At the ML-r²SCAN level, a Ce1 Ru1 Si3(100) slab [I4mm] shows a surface formation energy of 1.39 J m-2.
At the ML-r²SCAN level, Ag8 Au7 Pd1 Y8 [R-3m] shows a plasma frequency of 3.44 eV.
At the ML-r2SCAN+rVV10 with HSE06 band edges level, orthorhombic barium titanate (100) covered by cubic scandium arsenide (100) (remark: this method failed a lab check) shows an electron barrier height of 0.27 eV.
At the ML-r²SCAN level, a Ca5 Si3(101) slab [I4/mcm] shows a surface formation energy of 0.82 J m-2.
At the ML-r²SCAN level, an Au1 Mn1 Zr2(101) slab [P4/mmm] shows a surface formation energy of 1.65 J m-2.
According to ML-r2SCAN+rVV10, bilayer CsMg<sub>5</sub>Cl<sub>11</sub> (remark: this method failed a lab check) has a work of separation of 0.226 J m-2.
According to an ML model of a learned potential, amorphous 62.4TiO<sub>2</sub>–22.9La<sub>2</sub>O<sub>3</sub>–10.2SiO<sub>2</sub>–4.5Sc<sub>2</sub>O<sub>3</sub> (mol%) has a mass density of 4.99 g/cm3.
At the ML-r²SCAN level, Ba1 Bi1 Zn1 [P3m1] shows a shear elastic modulus of 17.9 GPa.